Estimated by a model fitted to DFT

Crystal, System, Theory, Remark, (+5/+3) level measured from the valence band maximum [eV]
β-Ga2O3, empty Ga lattice site paired with Te occupying one O site at nearest-neighbour distance, ML-HSE06, shallow levels aren't counted, 1.08